CsFr(BH4)2 [No. 166] / ML-HSE06 hybrid DFT / predicted electronic band gap 6.8 eV
K3TlIn2I6 [No. 12] / ML-DD-RSH-CAM with spin-orbit coupling / predicted electronic band gap 3.6 eV